Predictions of a model fitted to DFT for real and hypothetical materials

At the ML-DD-RSH-CAM level, a vacancy on the oxygen sublattice (V(O)) in rhombohedral Ca6YAl(GaO3)6 in No. 148 (remark: further charges may be stable) shows a (−/0) acceptor level above the valence band of 6.73 eV.

At the ML-HSE06 level, interstitial F in (NO)(PF6) in P1 (remark: further charges may be stable) shows a (−/0) acceptor level above the valence band of 2.68 eV.